Machine-learning estimates, not calculations

Formula & Theory & Remark & Result \\
\hline
Fm-3m Cu(100) on Fm-3m Ni(111) & ML-estimated r2SCAN+rVV10 & - & ideal work of separation (W$_{sep}$) 3.8 J m⁻² \\
P63/mmc Ru(0001) on I-42d CuInSe2(110) & ML-estimated r2SCAN+rVV10 & this method failed a lab check: work of separation & ideal work of separation (W$_{sep}$) 2.2 J m⁻² \\
tetragonal BaNb$_{4}$O$_{6}$(001) grown on rhombohedral NiCl$_{2}$(0001) & ML-estimated r2SCAN+rVV10 & this method failed a lab check: work of separation & ideal work of separation (W$_{sep}$) 0.6 J m⁻² \\
fcc Ac(111) grown on tetragonal Mn$_{2}$Au(001) & ML-estimated r2SCAN+rVV10 & - & ideal work of separation (W$_{sep}$) 2.4 J m⁻² \\
orthorhombic BaPd(010) grown on CsCl-type TmTl(111) & ML-estimated r2SCAN+rVV10 & - & ideal work of separation (W$_{sep}$) 1.3 J m⁻² \\
hexagonal Zr(10$\bar{1}$1) grown on cubic TiRu(110) & ML-estimated r2SCAN+rVV10 & - & ideal work of separation (W$_{sep}$) 4.1 J m⁻² \\
cubic Cs$_{2}$GeF$_{6}$(110) grown on cubic RbCaF$_{3}$(110) & ML-estimated r2SCAN+rVV10 & - & ideal work of separation (W$_{sep}$) 0.4 J m⁻² \\
cubic HfN(100) grown on SiO$_{2}$(001) [I$\bar{4}$2d] & ML-estimated r2SCAN+rVV10 & this method failed a lab check: work of separation & ideal work of separation (W$_{sep}$) 2.1 J m⁻² \\
cubic YIr$_{2}$(111) grown on rhombohedral CaCN$_{2}$(01$\bar{1}$2) & ML-estimated r2SCAN+rVV10 & this method failed a lab check: work of separation & ideal work of separation (W$_{sep}$) 1.2 J m⁻² \\
I4/mmm In(101) on Pnna BiNbO4(010) & ML-estimated r2SCAN+rVV10 & this method failed a lab check: work of separation & ideal work of separation (W$_{sep}$) 0.9 J m⁻² \\
P-3m1 AgScSe2(0001) on P63/mmc InGaO3(0001) & ML-estimated r2SCAN+rVV10 & - & ideal work of separation (W$_{sep}$) 0.7 J m⁻² \\
Ba(110) bonded to Mo-ended SrMoO$_{3}$(001) & ML-estimated r2SCAN+rVV10 & this method has passed no lab check, and failed one on pairs that react & separation work 1.9 J m⁻² \\